Formula; Symmetry; Functional; Effective hole mass [mₑ]
Na8P2S; Immm, no. 71; ML-DFT-r2SCAN; 1.21
ordered Ag5PS4I1.5Cl0.5; P-1, no. 2; ML-DFT-r2SCAN; 2.18
AgNp2S4; Fdd2; ML-DFT-r2SCAN; 3.3
Bi6HfV2O16; C2; ML-DFT-r2SCAN; 4.9